Estimates, from a fitted model

compound | ML-estimated volume modulus [GPa]
LuAg₂: 87
AgCd₂PO₄: 80
RbYbFe₄As₄: 56
Ni₀.₈₁W₀.₁₉: 236
MoNbPt: 266
Ce₃In₅O: 66
Ba₂SrWO₆: 112
K₂MnCr₄H₄O₁₆: 26.9
Y₀.₉₉₂Nd₀.₀₀₈As₀.₉₉₄P₀.₀₀₆O₄: 142
Ga₂LaRu₂ (I4/mmm, no. 139): 114
Pt₂W₃N: 380
Pr(TiSb₃)₄: 82
MnCrP₂: 126
Ba₀.₂₂La₀.₇₈FeO₂.₈₃₃: 155
Na₂SrCu₁₂O₁₂: 103
Ti0.52V0.48: 121
Sm₂SnBr₈: 23.9
RbAgZn₂O₃: 61
SiBi₃ (I4₁/a, no. 88): 37.4
TbCoGe3: 103
Y₂Mg₄O₉: 142
Ce0.78Y0.22: 23.4
CsCrNiF₆: 42.1
Ho₉Ta₅O₅: 115
Fe₂.₉₂₅Ca₀.₀₈₁Mg₀.₀₆₉Al₁.₉Si₂.₆V₀.₄O₁₂: 175
Sr₂CaZn₂Bi₂O₈: 72
VPt₃B: 242
HfNbAlC: 174
YMoH₆C₃O₄: 29.8
Au0.1Pd0.9Te2: 63
Ce2Mg5Si4: 65
BeP: 99